* non-crystalline GeSbSe (atomic ratio Ge:Sb:Se = 21:13:66): ML-r2SCAN (remark: a learned potential made the glass) static dielectric constant 11.5